| Formula | Space group | Method | Bulk modulus [GPa] |
|---|---|---|---|
| AlZn3Ga2Pb3N9 | P-4 | ML-r2SCAN meta-GGA | 149 |
| CoPt₂Zn | I4/mmm, tetragonal | ML-r2SCAN+rVV10 | 222 |